# A fitted model's guesses for real and hypothetical materials (not calculations)

Q: What does ML-r2SCAN give for Si at infinite dilution in face-centered cubic Al?
A: The solution energy referenced to the solute's elemental chemical potential is 0.66 eV.

Q: What does ML-PBEsol+U give for CsWO3F in P-6, #174 (remark: without LO-TO splitting)?
A: The highest Γ-point phonon frequency is 966 cm^-1.

Task: estimate the ML-r2SCAN result for Na4WSe4S in P1, #1 (temperature: 300).
Answer: average LTC at 300 K excluding isotope scattering, from r2SCAN Boltzmann transport calculations 0.52 W/mK

Q: What does ML-r2SCAN give for a Fe3Si/Si(111) stack?
A: The specific interface energy γ_i is 1.90 J m⁻².

Task: estimate the ML-r2SCAN result for BaLa4Ga5 in P4/mmm, #123.
Answer: plasma frequency ω_p 3.39 eV

Q: What does ML-r2SCAN+rVV10 give for In(101) on C-ended WC(0001) (tungsten carbide structure) (remark: this method failed a lab check)?
A: The work of separation W_sep is 2.89 J m⁻².

Q: What does ML-r2SCAN+rVV10 give for amorphous zirconium aluminum boron oxynitride (Zr0.51Al0.31B0.18O0.753N0.668) (remark: a learned potential made the glass)?
A: The Young's modulus of elasticity is 145 GPa.

Task: estimate the ML-r2SCAN result for FeAs in Pnma, #62.
Answer: average linear thermal expansion coefficient at 300 K 12.3 ×10⁻⁶ K⁻¹

Q: What does ML-r2SCAN give for the RuW/a-Al2O3 interface, with 2 O/nm² at the interface (remark: a learned potential made the glass; this method failed a lab check)?
A: The effective work function of the metal on the dielectric is 4.48 eV.

Q: What does ML-r2SCAN with HSE06 band edges give for a Fe atom occupying an In lattice site in CaIn2S4 in Cccm, #66 (remark: further charges may be stable)?
A: The acceptor level (1−/0) above E_v is 1.97 eV.

Task: estimate the ML-r2SCAN+rVV10 with HSE06 band edges result for a film of tetragonal CuBS2(103) on orthorhombic BaH2(001).
Answer: valence band offset E_v(CuBS2) − E_v(BaH2) 0.23 eV

Q: What does ML-r2SCAN+rVV10 give for MgSe in Fdd2, #43?
A: The K_0 is 46.3 GPa.

Q: What does ML-HSE06 give for Mg4As2O9 in P-1, #2?
A: The predicted VBM–CBM gap is 5.15 eV.

Task: estimate the ML-r2SCAN result for MoMn4Ga in F-43m, #216.
Answer: plasma frequency ω_p 2.45 eV

Task: estimate the ML-r2SCAN result for the IrMo/a-Al2O3 interface (remark: a learned potential made the glass).
Answer: unrelaxed W_sep 2.27 J m⁻²

Q: What does ML-HSE06 give for K2Ca10Th5Sb10 in R-3m, #166?
A: The predicted VBM–CBM gap is 0.00 eV.

Task: estimate the ML-r2SCAN+U result for Li3TiO4 in Pnnm, #58.
Answer: formation energy from the elements -2.44 eV/atom

Q: What does ML-r2SCAN give for Ge4PtMn3O14 (10-1) in C2/m, #12?
A: The surface energy σ is 1.01 J m⁻².

Task: estimate the ML-HSE06 result for Eu2Ti4O11 in P63.
Answer: predicted VBM–CBM gap 3.13 eV

Task: estimate the ML-HSE06 result for the H interstitial in CsRbNaSb in P-3m1, #164 (remark: further charges may be stable).
Answer: donor level (0/1+) above E_v 0.74 eV

Q: What does ML-RPBE give for the (001) surface of FCaTi2 in Pmma?
A: The ΔE_ads(CO) at the RPBE level is -1.05 eV.

Task: estimate the ML-r2SCAN result for Ta5BWC4 in R-3m, #166 (remark: without LO-TO splitting).
Answer: highest Γ-point phonon frequency 749 cm^-1

Q: What does ML-HSE06 give for CaMoO4 in C2/m (remark: without LO-TO splitting)?
A: The highest Γ-point phonon frequency is 1004 cm^-1.

Task: estimate the ML-r2SCAN result for PaNb in P4/mmm, #123.
Answer: shear elastic modulus 35.9 GPa

Q: What does ML-r2SCAN+rVV10 give for K2MgNp2Se6 in P-43n, #218?
A: The K_0 is 38.7 GPa.

Q: What does ML-r2SCAN+rVV10 give for monoclinic ZrTe3(001)/tetragonal ZnSnSb2(100) (remark: this method failed a lab check)?
A: The work of separation W_sep is 0.26 J m⁻².

Q: What does ML-r2SCAN give for Sr dissolved in Cu at 750 K?
A: The Gibbs energy of GB segregation is -1.94 eV.

Task: estimate the ML-r2SCAN result for Ta10Ge6B in P-31m, #162.
Answer: K_0 214 GPa

Task: estimate the ML-HSE06 result for Th3WN6 in Cmc21.
Answer: predicted VBM–CBM gap 3.19 eV

Q: What does ML-r2SCAN give for La4RuSi5O18 in Pm, #6?
A: The shear elastic modulus is 33.6 GPa.

Task: estimate the ML-r2SCAN+rVV10 result for SeAt3 in Pna2_1, #33.
Answer: hole effective mass 1.38 m_0

Task: estimate the ML-r2SCAN result for AgZn2InS4 in I-42m, #121.
Answer: average LTC at 300 K excluding isotope scattering, from r2SCAN Boltzmann transport calculations 4.0 W/mK